Values estimated by a neural network (not first-principles results):

CrBeTeF2 in P4/mmm by ML-HSE06 hybrid DFT → predicted band gap 0.00 eV